Al3PdY3 (space group C2/m) by ML-r2SCAN -> plasma frequency 2.52 eV
Co5Sr2O9 (space group Cmcm) by ML-r2SCAN -> plasma energy in r2SCAN 1.09 eV
Co4Ca3Ge4 (space group I-43m) by ML-r2SCAN -> plasma frequency 1.79 eV
Cr6AlSn (space group P41212) by ML-r2SCAN -> plasma frequency 1.70 eV
Pd2UP2 (space group P1) by ML-r2SCAN -> plasma frequency 1.21 eV
GaIn2Ir2 (space group C2/m) by ML-r2SCAN -> plasma frequency 4.71 eV
Ag5S2F (space group Cm) by ML-r2SCAN -> plasma frequency 1.22 eV
ThGe3 (space group Pm-3m) by ML-r2SCAN -> plasma frequency 7.80 eV
Ce2Co2SiIr3 (space group I4/mmm) by ML-r2SCAN -> plasma frequency 2.37 eV
Ga8Ni4Fe (space group I4/mmm) by ML-r2SCAN -> plasma frequency 3.52 eV
Ba8Hf (space group I4/mmm) by ML-r2SCAN -> plasma frequency 1.51 eV
Al2ZnPdY2 (space group P-6m2) by ML-r2SCAN -> plasma frequency 4.51 eV
GaCo2SrN (space group Cmcm) by ML-r2SCAN -> plasma frequency 2.09 eV
Ni6Fe3Al9NbZr7 (space group P1) by ML-r2SCAN -> plasma frequency 1.44 eV
Zr3SbP3 (space group P4/m) by ML-r2SCAN -> plasma frequency 2.69 eV
Ti6GeSb (space group Pm-3) by ML-r2SCAN -> plasma frequency 2.93 eV
ScMgZrAg (space group Fm-3m) by ML-r2SCAN -> plasma frequency 3.29 eV
Ga2VTi3Si2B4 (space group P-6) by ML-r2SCAN -> plasma frequency 3.09 eV
MgIrV (space group Cmcm) by ML-r2SCAN -> plasma frequency 3.62 eV
FePt2Zn4 (space group I4/mmm) by ML-r2SCAN -> plasma frequency 3.80 eV
WLaCu2O6 (space group P21/c) by ML-r2SCAN -> plasma frequency 0.95 eV
Al7Os4Ge (space group P4mm) by ML-r2SCAN -> plasma frequency 2.66 eV
Sc12MnAl3Cu5Pd (space group Pmm2) by ML-r2SCAN -> plasma frequency 2.14 eV
La6RuRhPt2 (space group R3) by ML-r2SCAN -> plasma frequency 2.29 eV
Au3NbTi4 (space group Pmmm) by ML-r2SCAN -> plasma frequency 3.70 eV
BiPd6Mn3 (space group C2/m) by ML-r2SCAN -> plasma frequency 3.06 eV
BiAs (bismuth arsenide) (space group R3m) by ML-r2SCAN+rVV10 -> plasma frequency 1.23 eV
Ti3P (space group I-4) by ML-r2SCAN -> plasma frequency 1.37 eV
Ga3Zn3Ti3La6Si7 (space group Pmmm) by ML-r2SCAN -> plasma frequency 2.11 eV
Pd2MgP (space group P4/mmm) by ML-r2SCAN -> plasma frequency 5.24 eV
Ba6Cu5C2O5F4 (space group C2/m) by ML-r2SCAN -> plasma frequency 1.86 eV
Ta4HfMn (space group P4/mmm) by ML-r2SCAN -> plasma frequency 5.36 eV